Estimates from a network trained on simulations for known or invented materials:

[ML-DFT-r2SCAN] Ni3B on BeTe(001): specific interface energy γi = 1.43 J/m²
[ML-DFT-r2SCAN] LaOs2/4H-SiC(000-1) contact: specific interface energy γi = 0.93 J/m²